Estimates for ideal, clean interfaces

## PtIn2 (110) (Fm-3m) on top of CaZrO3 (100) (Pnma)
estimated r2SCAN+rVV10 results
remark: this method failed a lab check: work of separation
work of separation: 0.94 J/m^2